These calculated values have been blurred a little, so none is exact

Compound  Symmetry  Case  Theory  Remark  Result
zircon-type HfSiO4  -  vacancy–hydrogen defect pair (V_Si–H_i)  approximate hybrid DFT (HSE06)  the host may rearrange around v_Si–H_i(+1); the host may rearrange around v_Si–H_i(0)  transition level above valence band (+1/0) 2.51 eV
tetragonal GeO2  -  gallium–gallium defect pair (Ga_Ge–Ga_Ge)  approximate hybrid DFT (HSE06)  -  binding energy (positive if they attract) (Ga_Ge(-1) + Ga_Ge(0) → Ga_Ge–Ga_Ge(-1)) 0.38 eV
wurtzite GaN  P63mc  Ca on Ga's site next to Cd on Ga's site  approximate hybrid DFT (HSE06)  -  binding energy (positive if they attract) (Ca_Ga(0) + Cd_Ga(0) → Ca_Ga–Cd_Ga(0)) 0.05 eV
Si  Fd-3m  Zn migration by the interstitial mechanism, diamond-cubic, charge 0  approximate hybrid DFT (HSE06)  -  migration barrier (in all three dimensions) 0.95 eV
HfZrO4  Pc  La on Zr's site next to Sc on Hf's site, an ordered alloy  approximate hybrid DFT (HSE06)  -  binding energy (positive if they attract) (La_Zr(0) + Sc_Hf(0) → La_Zr–Sc_Hf(0)) 0.99 eV
4H-SiC  -  aluminum–magnesium defect pair (Al_Si–Mg_Si)  approximate hybrid DFT (HSE06)  -  binding energy (positive if they attract) (between neutral defects) 0.26 eV
monoclinic ZrO2  P21/c  Cl on O's site next to Ta on Zr's site  approximate hybrid DFT (HSE06)  -  transition level above valence band (+1/0) 4.38 eV
hexagonal La2O3  P-3m1  fluorine–hafnium defect pair (F_O–Hf_La)  approximate hybrid DFT (HSE06)  -  transition level above valence band (+2/+1) 4.54 eV
monoclinic HfO2  P21/c  nitrogen–titanium defect pair (N_O–Ti_Hf)  approximate hybrid DFT (HSE06)  -  binding energy (positive if they attract) (Fermi level at the conduction band's bottom) -0.72 eV
cubic Cu2O  Pn-3m  nitrogen–nitrogen defect pair (N_O–N_O)  approximate hybrid DFT (HSE06)  -  binding energy (positive if they attract) (Fermi level at mid-gap) -0.46 eV
zinc-blende GaSb  F-43m  Ca_i migration, q=+2  approximate DFT (r2SCAN)  -  migration barrier (in all three dimensions) 1.68 eV
periclase (MgO)  -  nitrogen–titanium defect pair (N_O–Ti_Mg)  approximate hybrid DFT (HSE06)  -  transition level above valence band (+1/0) 4.6 eV